## Zn5Si (space group P-62m), (0001) surface
ML-DFT-r2SCAN results
surface energy: 0.5 J/m2